Surrogate-model predictions for materials that may not exist (not first-principles results):

Ru in P63/mmc, Cu in dilute solid solution by ML-DFT (r2SCAN) -> E_sol relative to the pure solute element 0.9 eV
Rb4NaPaWO4F8 in Pmm2 by ML-r²SCAN+rVV10 -> predicted band gap 3.7 eV